Approximate values from a learned model (not calculations):

[ML-DFT (r2SCAN)] Co2Ga7Mg9Y9Ge6 [No. 123]: ρ·λ = 46.2 ×10⁻¹⁶ Ω m²